Surrogate-model predictions

diamond-cubic C (No. 227), V$_\text{C}$-mediated Se$_\text{C}$ diffusion, q = -2; surrogate r2SCAN; migration barrier 8.43 eV
zinc-blende BAs (No. 216), V$_\text{B}$-mediated Re$_\text{B}$ diffusion, q = 0; ML-r2SCAN; migration barrier 3.5 eV